Surrogate-model predictions

According to ML-predicted r²SCAN+rVV10, a Ti3O(0001) [P-31c]/FeNi3(110) [Pm-3m] stack has an ideal work of separation (W_sep) of 5.64 J/m^2.
At the ML-predicted r²SCAN+rVV10 level, a Nb(100) [Im-3m]/Tc(0001) [P63/mmc] stack shows an ideal work of separation (W_sep) of 4.7 J/m^2.
According to ML-predicted r²SCAN+rVV10, Ba(110)/Re-terminated ReB2(0001) (remark: this method has passed no lab check, and failed one on pairs that react) has a separation work of 2.11 J/m^2.
At the ML-predicted r²SCAN+rVV10 level, a Cd(10-10) [P63/mmc]/GeO2(110) [P42/mnm] stack (remark: this method failed a lab check: work of separation) shows an ideal work of separation (W_sep) of 0.94 J/m^2.
At the ML-predicted r²SCAN+rVV10 level, Cu(111)/baddeleyite-type HfO2(001) (remark: this method failed a lab check: a work of adhesion's change between two substrates) shows a separation work of 1.07 J/m^2.
At the ML-predicted r²SCAN+rVV10 level, a Cu3Al(100) [Pmmn]/LiZn(111) [Fd-3m] stack shows an ideal work of separation (W_sep) of 1.76 J/m^2.
At the ML-predicted r²SCAN+rVV10 level, R-3m PdCoO2(0001) on Pm-3m Fe4N(111) shows an ideal work of separation (W_sep) of 5.76 J/m^2.
According to ML-predicted r²SCAN+rVV10, a KF(100) [Fm-3m]/KLaS2(0001) [R-3m] stack has an ideal work of separation (W_sep) of 0.27 J/m^2.
According to ML-predicted r²SCAN+rVV10, an YPt3(110) [Pm-3m]/BaWO4(001) [I41/a] stack (remark: this method failed a lab check: work of separation) has an ideal work of separation (W_sep) of 1.06 J/m^2.
At the ML-predicted r²SCAN+rVV10 level, a Ti2AlN(0001) [P63/mmc]/LaAsTe(001) [Pnma] stack (remark: this method failed a lab check: work of separation) shows an ideal work of separation (W_sep) of 2.33 J/m^2.
According to ML-predicted r²SCAN+rVV10, a LuS(100) [Fm-3m]/SiC2N4(110) [Pn-3m] stack (remark: this method failed a lab check: work of separation) has an ideal work of separation (W_sep) of 0.73 J/m^2.
According to ML-predicted r²SCAN+rVV10, Pt(001) on PbWO4(101) (scheelite structure) (remark: this method failed a lab check: a work of adhesion's change between two substrates) has a separation work of 0.85 J/m^2.
At the ML-predicted r²SCAN+rVV10 level, P63/mmc Ti3AlC2(0001) on P-3m1 PtTe2(0001) shows an ideal work of separation (W_sep) of 2.53 J/m^2.
At the ML-predicted r²SCAN+rVV10 level, a LuPd(110) [Pm-3m]/ZnCN2(110) [I-42d] stack (remark: this method failed a lab check: work of separation) shows an ideal work of separation (W_sep) of 1.61 J/m^2.
At the ML-predicted r²SCAN+rVV10 level, P63/mmc TiSe(10-10) on Pnma IrSi(101) shows an ideal work of separation (W_sep) of 1.7 J/m^2.
At the ML-predicted r²SCAN+rVV10 level, Ce(001)/CaWO4(001) (remark: this method failed a lab check: a work of adhesion's change between two substrates) shows a separation work of 1.43 J/m^2.
According to ML-predicted r²SCAN+rVV10, an Ag3Sn(100) [Pmmn]/KErTe2(11-20) [R-3m] stack (remark: this method failed a lab check: work of separation) has an ideal work of separation (W_sep) of 0.74 J/m^2.
At the ML-predicted r²SCAN+rVV10 level, Fm-3m Au(110) on F-43m ScNiSb(110) (remark: this method failed a lab check: work of separation) shows an ideal work of separation (W_sep) of 2.55 J/m^2.
At the ML-predicted r²SCAN+rVV10 level, an InNbO4(010) [P2/c]/Ba2HfS4(001) [I4/mmm] stack shows an ideal work of separation (W_sep) of 1.31 J/m^2.
At the ML-predicted r²SCAN+rVV10 level, an YSi2(10-11) [P6/mmm]/SrRuO3(100) [Pnma] stack shows an ideal work of separation (W_sep) of 2.18 J/m^2.
According to ML-predicted r²SCAN+rVV10, a Bi2Ir2O7(100) [Fd-3m]/BaSiF6(10-10) [R-3m] stack (remark: this method failed a lab check: work of separation) has an ideal work of separation (W_sep) of 0.36 J/m^2.
At the ML-predicted r²SCAN+rVV10 level, Cmcm ZrSi(010) on I-4 ZnAl2Se4(100) (remark: this method failed a lab check: work of separation) shows an ideal work of separation (W_sep) of 0.63 J/m^2.
According to ML-predicted r²SCAN+rVV10, Fddd RuAl2(111) on I41/amd ScPO4(110) has an ideal work of separation (W_sep) of 0.93 J/m^2.
At the ML-predicted r²SCAN+rVV10 level, a LaMg2(111) [Fd-3m]/MgAg(100) [Pm-3m] stack shows an ideal work of separation (W_sep) of 2.05 J/m^2.
At the ML-predicted r²SCAN+rVV10 level, an YbIn(110) [Pm-3m]/PdCu3(100) [Pm-3m] stack shows an ideal work of separation (W_sep) of 3.06 J/m^2.
According to ML-predicted r²SCAN+rVV10, a Cu(111) [Fm-3m]/BaS3(001) [P-421m] stack (remark: this method failed a lab check: work of separation) has an ideal work of separation (W_sep) of 1.58 J/m^2.
At the ML-predicted r²SCAN+rVV10 level, Ce(001)/Ta-terminated ε-TaN-type TaN(0001) (remark: this method has passed no lab check, and failed one on pairs that react) shows a separation work of 4.1 J/m^2.
According to ML-predicted r²SCAN+rVV10, Pmmn CuTe(001) on Fm-3m SrF2(110) (remark: this method failed a lab check: work of separation) has an ideal work of separation (W_sep) of 0.24 J/m^2.
At the ML-predicted r²SCAN+rVV10 level, an YSi2(10-11) [P6/mmm]/LaOF(101) [P4/nmm] stack (remark: this method failed a lab check: work of separation) shows an ideal work of separation (W_sep) of 0.79 J/m^2.
According to ML-predicted r²SCAN+rVV10, CuAu(101)/ε-TaN-type TaN(10−11) (remark: this method has passed no lab check, and failed one on pairs that react) has a separation work of 2.66 J/m^2.
According to ML-predicted r²SCAN+rVV10, a ZrPtGe(001) [Pnma]/CsN3(110) [I4/mcm] stack (remark: this method failed a lab check: work of separation) has an ideal work of separation (W_sep) of 0.37 J/m^2.
According to ML-predicted r²SCAN+rVV10, a Ti5Si3(10-10) [P63/mcm]/CaNb2O6(010) [Pbcn] stack (remark: this method failed a lab check: work of separation) has an ideal work of separation (W_sep) of 2.43 J/m^2.